Machine-learning estimates, not calculations

At the estimated r2SCAN+rVV10 level, cubic VN(100) deposited on rhombohedral PtTe(0001) shows a work of separation of 0.89 J/m².
According to estimated r2SCAN+rVV10, B20 PdGa(111) deposited on cubic Ge(111) (remark: this method failed a lab check: work of separation) has a work of separation of 2.57 J/m².
According to estimated r2SCAN+rVV10, CsCl-type PrCd(100) deposited on hexagonal NiSb(10-11) has a work of separation of 3.08 J/m².
According to estimated r2SCAN+rVV10, tetragonal MnO2(100) deposited on thortveitite-type In2Si2O7(110) has a work of separation of 0.91 J/m².
At the estimated r2SCAN+rVV10 level, TiSi2(021) [Cmcm] deposited on trigonal Pr2O3(01-11) (remark: this method failed a lab check: work of separation) shows a work of separation of 1.36 J/m².
At the estimated r2SCAN+rVV10 level, antiperovskite Ti3AlN(100) deposited on cubic Ti2C(110) shows a work of separation of 3.59 J/m².
According to estimated r2SCAN+rVV10, P63/mmc NiAs(10-10) on Pm-3n Nb3Sn(100) has a work of separation of 3.23 J/m².
At the estimated r2SCAN+rVV10 level, Sb(0001)/PbF2(111) (remark: this method failed a lab check: a work of adhesion's change between two substrates) shows a work of separation of 0.31 J/m².
According to estimated r2SCAN+rVV10, cubic TiC(100) deposited on tetragonal HgCdTe2(100) [zincblende (110)] (remark: this method failed a lab check: work of separation) has a work of separation of 0.47 J/m².
According to estimated r2SCAN+rVV10, fcc Al(100) deposited on tetragonal Ga2AsP(100) [zincblende (110)] (remark: this method failed a lab check: work of separation) has a work of separation of 1.3 J/m².
At the estimated r2SCAN+rVV10 level, hexagonal Hf(10-11) deposited on bcc Na(100) shows a work of separation of 1.15 J/m².
At the estimated r2SCAN+rVV10 level, Fd-3m YNi2(111) on P63/mmc La(0001) shows a work of separation of 2.52 J/m².
At the estimated r2SCAN+rVV10 level, rhombohedral NiS(11-20) deposited on pyrite-type RuSe2(100) (remark: this method failed a lab check: work of separation) shows a work of separation of 0.89 J/m².
At the estimated r2SCAN+rVV10 level, orthorhombic Mo2C(101) deposited on antifluorite Rh2P(111) shows a work of separation of 3.7 J/m².
According to estimated r2SCAN+rVV10, Pm-3n Nb3Sn(100) on Pm-3m YMg(100) has a work of separation of 2.86 J/m².
According to estimated r2SCAN+rVV10, Ba(110)/AlF3(11−20) (remark: this method failed a lab check: a work of adhesion's change between two substrates) has a work of separation of 0.61 J/m².